Properties predicted by machine learning for real and hypothetical materials (not calculations).

We ran ML-r2SCAN on melt-quenched amorphous Si₀.₄₉Y₀.₄₁Mg₀.₁O₁.₇ (remark: a learned potential made the glass) and found that its estimated energy gap including band tails is 4.61 eV. We ran ML-HSE06 on melt-quenched amorphous aluminum strontium silicon oxynitride (Al₀.₄₄Sr₀.₃₆Si₀.₂O₁.₀₃₃N₀.₂₅₈) (remark: a learned potential made the glass) and found that its estimated energy gap including band tails is 3.84 eV. We ran ML-r2SCAN+D3 on melt-quenched amorphous Se₀.₆Te₀.₂₂Ge₀.₁₂Sb₀.₀₆ (remark: a learned potential made the glass) and found that its estimated gap without tail states is 1.35 eV. When melt-quenched amorphous Ga₀.₃₇Se₀.₃₅Si₀.₁₆Ge₀.₁₂ is calculated with ML-HSE06 (remark: a learned potential made the glass), the estimated gap without tail states is 2.07 eV. We ran ML-r2SCAN on melt-quenched amorphous Ti₀.₅₅Si₀.₄₅Ox (remark: a learned potential made the glass) and found that its estimated energy gap including band tails is 3.09 eV. We ran ML-r2SCAN+D3 on amorphous Ge25In20Sb6Se49 (remark: a learned potential made the glass) and found that its estimated gap without tail states is 1.40 eV. When melt-quenched amorphous Si₀.₆Ta₀.₂La₀.₁₇Ti₀.₀₃O₂.₀₂ is calculated with ML-r2SCAN (remark: a learned potential made the glass), the estimated energy gap including band tails is 3.87 eV. When amorphous Sr53Sb39Mg8 oxynitride with 33% N is calculated with ML-r2SCAN (remark: a learned potential made the glass), the estimated energy gap including band tails is 2.24 eV. We ran ML-HSE06 on melt-quenched amorphous Si₀.₆Sc₀.₂₄Ti₀.₁₁Ta₀.₀₅O₁.₉₁ (remark: a learned potential made the glass) and found that its estimated energy gap including band tails is 4.79 eV. When melt-quenched amorphous Sb₀.₈₃As₀.₁₁Ga₀.₀₆ is calculated with ML-HSE06 (remark: a learned potential made the glass), the estimated gap without tail states is 1.28 eV. We ran ML-r2SCAN on melt-quenched amorphous gallium yttrium oxynitride (Ga₀.₆Y₀.₄O₁.₃₉N₀.₀₇₃) (remark: a learned potential made the glass) and found that its estimated energy gap including band tails is 3.32 eV. We ran ML-r2SCAN on melt-quenched amorphous Sr₀.₄Sc₀.₃₆Ta₀.₂Si₀.₀₄O₁.₅₂ (remark: a learned potential made the glass) and found that its estimated energy gap including band tails is 3.99 eV.